{"formula": "amorphous germanium-silicon-selenium (9 at.% Ge, 10 at.% Si and 81 at.% Se)", "xc": "an ML model of a learned potential", "density [g/cm³]": 3.72}
{"formula": "a-Si17.2Al16.4Sr7.4O44.3N14.8", "xc": "an ML model of a learned potential", "density [g/cm³]": 3.12}
{"formula": "a-Al23.9Si10.4Ti3O62.7", "xc": "an ML model of a learned potential", "density [g/cm³]": 2.73}
{"formula": "amorphous silicon-arsenic-tellurium-selenium-sulfur (6 at.% Si, 24 at.% As, 9 at.% Te, 34 at.% Se and 27 at.% S)", "xc": "an ML model of a learned potential", "density [g/cm³]": 3.66}